Estimates from a network trained on simulations for materials that may not exist (not first-principles results):

Calculations on Lu3Be on amorphous ZrO2 with ML-r²SCAN (remark: a learned potential made the glass) yield a work per unit area to separate the interface without relaxation of 4.82 J/m^2.

With ML-r²SCAN, we obtain for a largely disordered Hf3Au/amorphous Al2O3 stack, with 4.5 interfacial O atoms per nm² (remark: a learned potential made the glass) a work per unit area to separate the interface without relaxation of 3.29 J/m^2.

With ML-r²SCAN, we obtain for a Mg3Si/amorphous SiO2 stack (remark: a learned potential made the glass) a work per unit area to separate the interface without relaxation of 1.30 J/m^2.

With ML-r²SCAN, we obtain for LaGa on amorphous Al2O3 (remark: a learned potential made the glass) a work per unit area to separate the interface without relaxation of 2.57 J/m^2.

Calculations on a HfTl/amorphous Al2O3 stack with ML-r²SCAN (remark: a learned potential made the glass) yield a work per unit area to separate the interface without relaxation of 0.87 J/m^2.

Calculations on a crystalline Au3CaC4/amorphous Al2O3 stack, with 4.5 interfacial O atoms per nm² with ML-r²SCAN (remark: a learned potential made the glass) yield a work per unit area to separate the interface without relaxation of 2.42 J/m^2.

With ML-r²SCAN, we obtain for an Al3Ag/amorphous HfSiO4 stack (remark: a learned potential made the glass) a work per unit area to separate the interface without relaxation of 1.10 J/m^2.

Calculations on a Mo3Ba/amorphous HfO2 stack, with 4.5 interfacial O atoms per nm² with ML-r²SCAN (remark: a learned potential made the glass) yield a work per unit area to separate the interface without relaxation of 2.53 J/m^2.

With ML-r²SCAN, we obtain for a CrMn/amorphous HfO2 stack, with 7 interfacial O atoms per nm² (remark: a learned potential made the glass) a work per unit area to separate the interface without relaxation of 2.86 J/m^2.

With ML-r²SCAN, we obtain for a largely disordered Al3Y/amorphous Al2O3 stack (remark: a learned potential made the glass) a work per unit area to separate the interface without relaxation of 2.20 J/m^2.

With ML-r²SCAN, we obtain for a crystalline Pd3ZrN4/amorphous HfO2 stack (remark: a learned potential made the glass) a work per unit area to separate the interface without relaxation of 1.89 J/m^2.

With ML-r²SCAN, we obtain for a crystalline V3Mg/amorphous Al2O3 stack (remark: a learned potential made the glass) a work per unit area to separate the interface without relaxation of 3.18 J/m^2.

With ML-r²SCAN, we obtain for a crystalline W3MoN4/amorphous HfO2 stack, with 4.5 interfacial O atoms per nm² (remark: a learned potential made the glass) a work per unit area to separate the interface without relaxation of 4.08 J/m^2.

Calculations on a crystalline ScTaC2/amorphous SiO2 stack with ML-r²SCAN (remark: a learned potential made the glass) yield a work per unit area to separate the interface without relaxation of 1.24 J/m^2.

With ML-r²SCAN, we obtain for a PtTi/amorphous Al2O3 stack, with 2 interfacial O atoms per nm² (remark: a learned potential made the glass) a work per unit area to separate the interface without relaxation of 2.92 J/m^2.

With ML-r²SCAN, we obtain for a crystalline Ti3YN4/amorphous ZrO2 stack (remark: a learned potential made the glass) a work per unit area to separate the interface without relaxation of 2.20 J/m^2.

With ML-r²SCAN, we obtain for a crystalline BeCr/amorphous HfSiO4 stack, with 2 interfacial O atoms per nm² (remark: a learned potential made the glass) a work per unit area to separate the interface without relaxation of 1.76 J/m^2.

Calculations on a Hf3Lu/amorphous HfO2 stack, with 4.5 interfacial O atoms per nm² with ML-r²SCAN (remark: a learned potential made the glass) yield a work per unit area to separate the interface without relaxation of 3.77 J/m^2.

Calculations on crystalline W3Ta on amorphous Al2O3 with 7 O/nm² between them with ML-r²SCAN (remark: a learned potential made the glass) yield a work per unit area to separate the interface without relaxation of 1.77 J/m^2.

With ML-r²SCAN, we obtain for crystalline NbC on amorphous SiO2 (remark: a learned potential made the glass) a work per unit area to separate the interface without relaxation of 0.87 J/m^2.

With ML-r²SCAN, we obtain for crystalline Cr3Al on amorphous HfSiO4 (remark: a learned potential made the glass) a work per unit area to separate the interface without relaxation of 1.69 J/m^2.

With ML-r²SCAN, we obtain for a Mn3Mo/amorphous SiO2 stack (remark: a learned potential made the glass) a work per unit area to separate the interface without relaxation of 1.51 J/m^2.

With ML-r²SCAN, we obtain for MoSb on amorphous HfSiO4 with 4.5 O/nm² between them (remark: a learned potential made the glass) a work per unit area to separate the interface without relaxation of 1.07 J/m^2.

With ML-r²SCAN, we obtain for largely disordered CaMo on amorphous ZrO2 (remark: a learned potential made the glass) a work per unit area to separate the interface without relaxation of 3.84 J/m^2.

With ML-r²SCAN, we obtain for a crystalline Zr3Nb/amorphous Al2O3 stack, with 7 interfacial O atoms per nm² (remark: a learned potential made the glass) a work per unit area to separate the interface without relaxation of 2.33 J/m^2.

With ML-r²SCAN, we obtain for Ni3Ru on amorphous ZrO2 (remark: a learned potential made the glass) a work per unit area to separate the interface without relaxation of 1.98 J/m^2.

Calculations on crystalline W3Pt on amorphous ZrO2 with 2 O/nm² between them with ML-r²SCAN (remark: a learned potential made the glass) yield a work per unit area to separate the interface without relaxation of 3.39 J/m^2.

Calculations on Nb3Mo on amorphous Al2O3 with ML-r²SCAN (remark: a learned potential made the glass) yield a work per unit area to separate the interface without relaxation of 2.71 J/m^2.

With ML-r²SCAN, we obtain for a Mo3Rh/amorphous ZrO2 stack (remark: a learned potential made the glass) a work per unit area to separate the interface without relaxation of 2.85 J/m^2.

Calculations on AgSc on amorphous HfSiO4 with 2 O/nm² between them with ML-r²SCAN (remark: a learned potential made the glass) yield a work per unit area to separate the interface without relaxation of 2.64 J/m^2.

With ML-r²SCAN, we obtain for a largely disordered Sr3Ag/amorphous ZrO2 stack, with 7 interfacial O atoms per nm² (remark: a learned potential made the glass) a work per unit area to separate the interface without relaxation of 3.25 J/m^2.

With ML-r²SCAN, we obtain for Ca3In on amorphous SiO2 (remark: a learned potential made the glass) a work per unit area to separate the interface without relaxation of 2.82 J/m^2.